# Approximate values from a learned model for possibly hypothetical materials (not simulated directly)

compound  symmetry  functional  estimated band-gap energy [eV]
monoclinic C8H20Br4N2Pb  P2_1/c, #14  ML-DD-RSH-CAM with spin-orbit coupling  3.9
orthorhombic V2NpPoO8  Imm2, #44  ML-HSE06  1.1
monoclinic Cu6Ti2Li5Si17P27  P2/c, #13  ML-HSE06  0.7
tetragonal Zr8TiSi3Pb4O32  P4_2/mmc, #131  ML-PBE0  3.7
Mg6ThO8  Fm-3m  ML-HSE06  5.3
monoclinic AuLa6Te2  Pm, #6  ML-HSE06  0.0
monoclinic C6H5O4N3  P2_1/c, #14  ML-DD-RSH-CAM  4.8
triclinic Ga8Cd7MgP8S8  P1, #1  ML-HSE06  2.2
rhombohedral CeBa3SeS6  R-3c, #167  ML-HSE06  1.4
tetragonal MgCuNa2F6  P4/mmm, #123  ML-HSE06  2.4
Na2Sr2U2Nb2B2O17  P21  ML-GW (G0W0@r2SCAN)  4.7
monoclinic Pd3Mg2O8  C2/m, #12  ML-HSE06  2.8
monoclinic La4BaSi3S2O19  P2_1, #4  ML-HSE06  6.6
monoclinic Zn2YCa3Sr2Se2S7  Cm, #8  ML-HSE06  0.2
tetragonal AuZn2SeTe4  I-4, #82  ML-HSE06  0.0
orthorhombic Hg3TiCe2H6F12  Imm2, #44  ML-HSE06  2.6
monoclinic Cd2AsCl  Cm, #8  ML-HSE06  1.3
cubic HfSeO  F-43m, #216  ML-HSE06  2.4
cubic Cu3Ti3N  Fd-3m, #227  ML-HSE06  0.0
Na2ZnTiO4  Pc  ML-HSE06  5.3
triclinic NiCoAl2Sc4Sb4  P-1, #2  ML-HSE06  0.0
orthorhombic MoFeAlO6  Cmce, #64  ML-G0W0 with spin-orbit coupling  2.1
rhombohedral IrLiS2  R3m, #160  ML-HSE06  2.2
orthorhombic AlLiC  Fddd, #70  ML-HSE06  1.9
tetragonal V3Be4LiN8  P-4, #81  ML-HSE06  2.6
BaYCuO3  Cmcm  ML-evGW0  4.2
TlYS2  R-3m  ML-DD-RSH-CAM  2.4
tetragonal SnLi3SrCl7  P4_122, #91  ML-HSE06  4.5
trigonal OsN3O3ClF  P3_1, #144  ML-PBE0  3.7
monoclinic CdMg4Se5  Cm, #8  ML-HSE06+D3  3.1
orthorhombic VTi2Ba3O8  Pban, #50  ML-GW (G0W0@HSE06)  1.8
rhombohedral SnBe3Br8  R-3m, #166  ML-HSE06  3.8